A fitted model's guesses for real and hypothetical materials (not first-principles results):

formula, space group, functional, remark, result
PtCo2Ti2, I4/mmm, ML-r2SCAN, -, plasma frequency 3.57 eV
amorphous SiO2-Al2O3-B2O3 (molar ratio 55.1:26.8:18.1), -, ML-r²SCAN with HSE06's shift, a learned potential made the glass; this method failed a lab check, predicted Tauc gap 6.77 eV
ReNiF6, R-3, ML-r²SCAN+U, -, electron effective mass 15.3 m_e
DyY7H2Se7Cl8, Cmc21, ML-r²SCAN+rVV10, without LO-TO splitting, highest zone-center phonon 1235 cm-1